## V3Sn on InAlAs2(110)
ML-DFT (r2SCAN) results
areal energy density of the interface: 0.82 J/m²

## ScRh on In2AsP(110)
ML-DFT (r2SCAN) results
areal energy density of the interface: 0.21 J/m²

## Fe3Si on diamond(111)
ML-DFT (r2SCAN) results
areal energy density of the interface: 4.09 J/m²

## PdAs2 on InAlAs2(110)
ML-DFT (r2SCAN) results
areal energy density of the interface: 0.88 J/m²